Approximate values: calculated results with some random noise added.

This section concerns the (Va_{In}–Zn_{In}) defect complex in zincblende InP (remark: Zn_In–v_In(0) can rearrange into a lower defect; the host may rearrange around Zn_In–v_In(0); Zn_In–v_In can rearrange into a lower defect; v_In(0) can rearrange into a lower defect; the host may rearrange around v_In(0); v_In can rearrange into a lower defect), whose binding energy (positive if bound) for neutral defects in approximate HSE06 hybrid DFT is about 2.0 eV.
Entry for N on S's site next to a vacancy of Mo in 2H-MoS2 (P63/mmc) (remark: N_S–v_Mo can rearrange into a lower defect): approximate HSE06 hybrid DFT binding energy (positive if bound) for neutral defects = 0.5 eV.
The entry for the (Va_{O}–Al_{Sn}) defect complex in rutile SnO₂ (No. 136) records the approximate HSE06 hybrid DFT binding energy (positive if bound) for neutral defects as 2.78 eV.
The short answer is that the approximate HSE06 hybrid DFT binding energy (positive if bound) for neutral defects for the (Si_{Zn}–Ag_{Zn}) defect complex in wurtzite ZnO (No. 186) is 2.5 eV.
Q: What is the approximate HSE06 hybrid DFT binding energy (positive if bound) for neutral defects for the (Va_{Ge}–Si_{Ge}) defect complex in diamond-cubic Ge (No. 227)? A: -0.05 eV.
Modelling the (Re_{Mo}–N_{S}) defect complex in molybdenite (MoS₂) (No. 194) (remark: the donor level of Re_Mo is probably too deep) with approximate HSE06 hybrid DFT, one finds that the binding energy (positive if bound) for neutral defects is about 0.69 eV.
The approximate HSE06 hybrid DFT prediction for the binding energy (positive if bound) for neutral defects of the (Zr_{La}–Si_{La}) defect complex in hexagonal La₂O₃ (remark: the host may rearrange around Si_La–Zr_La(0); a level of Zr_La(0) may be missing) is about 1.08 eV.
Entry for Al on Hf's site next to W on Hf's site in HfZrO4 (Pc, an ordered alloy): approximate HSE06 hybrid DFT binding energy (positive if bound) for neutral defects = 2.69 eV.
At the approximate HSE06 hybrid DFT level, the binding energy (positive if bound) for neutral defects for W on In's site next to a vacancy of In in InGaZnO4 (P2/m, an ordered alloy) (remark: the host may rearrange around v_In(0)) is about 6.99 eV.
For reference, the approximate HSE06 hybrid DFT binding energy (positive if bound) for neutral defects for the (B_{Si}–Al_{Si}) defect complex in 4H-SiC is about 0.51 eV.
The table lists the approximate HSE06 hybrid DFT binding energy (positive if bound) for neutral defects for the (Si_{Ga}–O_{P}) defect complex in zincblende GaP (No. 216) as 1.57 eV.
As for the (N_{O}–F_{O}) defect complex in rhombohedral LaAlO₃ (No. 167), the binding energy (positive if bound) for neutral defects with approximate HSE06 hybrid DFT comes out at 3.36 eV.
System: O on P's site next to Sn on In's site in zinc-blende InP (F-43m); functional: approximate HSE06 hybrid DFT; binding energy (positive if bound) for neutral defects: 1.2 eV.
We report the approximate HSE06 hybrid DFT binding energy (positive if bound) for neutral defects for Be on Ga's site next to a vacancy of As in CuAu-I ordered InGaAs2 (P-4m2, an ordered alloy) as about 1.3 eV.
